Estimates from a network trained on simulations for known or invented materials.

ML-hybrid DFT (HSE06) run on orthorhombic AuZnKSe2 (Cmme, no. 67), (110) surface, from the bulk band edges finished: E_vac − E_VBM = 4.75 eV
ML-hybrid DFT (HSE06) run on CdMgTe2 (P-4m2), (001) surface, from the bulk band edges finished: E_vac − E_VBM = 5.92 eV
ML-r²SCAN+rVV10 run on orthorhombic IrSnCuS4 (Imma, no. 74), (011) surface, from the bulk band edges finished: E_vac − E_VBM = 5.03 eV
ML-DFT (r2SCAN) run on orthorhombic La2SiO4S (Pbcm, no. 57), (010) surface, from the bulk band edges finished: E_vac − E_VBM = 5.35 eV
ML-r²SCAN+rVV10 run on triclinic C8H7ErO9 (P-1, no. 2), (011) surface, from the bulk band edges (remark: 4f levels left out) finished: E_vac − E_VBM = 7.04 eV
ML-hybrid DFT (HSE06) run on orthorhombic BiCoCa6Se2F14 (Amm2, no. 38), (031) surface, from the bulk band edges finished: E_vac − E_VBM = 5.97 eV
ML-r²SCAN+rVV10 run on Sr3TaAs3O (Pnma), (001) surface, from the bulk band edges finished: E_vac − E_VBM = 3.90 eV
ML-r²SCAN+U run on AlTiW2O8 (P-1), (01-1) surface, from the bulk band edges finished: E_vac − E_VBM = 5.69 eV
ML-DFT (r2SCAN) run on triclinic V2ZnAg2SrO8 (P-1, no. 2), (010) surface, from the bulk band edges finished: E_vac − E_VBM = 6.59 eV
ML-hybrid DFT (HSE06) run on BaNd2PdO5 (P4/mbm), (100) surface, from the bulk band edges (remark: 4f levels left out) finished: E_vac − E_VBM = 3.69 eV
ML-r²SCAN+rVV10 run on triclinic P10H14CdN4O4 (P-1, no. 2), (01-1) surface, from the bulk band edges finished: E_vac − E_VBM = 5.56 eV
ML-r²SCAN+U run on monoclinic RbVF4·2H2O (C2/c, no. 15), (112) surface, from the bulk band edges finished: E_vac − E_VBM = 5.13 eV
ML-hybrid DFT (HSE06) run on orthorhombic AlMg2SbN4 (Pmn21, no. 31), (110) surface, from the bulk band edges finished: E_vac − E_VBM = 5.65 eV
ML-DFT (r2SCAN) run on triclinic HgGeF6 (P-1, no. 2), (10-1) surface, from the bulk band edges finished: E_vac − E_VBM = 9.67 eV
ML-r²SCAN+rVV10 run on trigonal Mg5CaSb4 (P-3m1, no. 164), (0001) surface, from the bulk band edges finished: E_vac − E_VBM = 3.76 eV
ML-DFT (r2SCAN) run on orthorhombic Ti2Bi2PbO9 (Aea2, no. 41), (100) surface, from the bulk band edges finished: E_vac − E_VBM = 7.04 eV